# Properties predicted by machine learning for materials that may not exist

compound  space group  theory  effective mass of electrons [m_0]
CsSrTaTe₄  P2₁/m, no. 11  ML-r2SCAN+rVV10  1.0